Neural-network predictions (not calculations).

Task: estimate the ML-r2SCAN meta-GGA result for TaTe (P4/nmm).
Answer: 700–1350 nm absorption cross section per volume of a sphere in water in the small-particle limit 4.8 μm²/μm³

Task: estimate the ML-r2SCAN meta-GGA result for La2Hf5CoP2Ru8 (P4/mmm, No. 123).
Answer: 700–1350 nm absorption cross section per volume of a sphere in water in the small-particle limit 4.7 μm²/μm³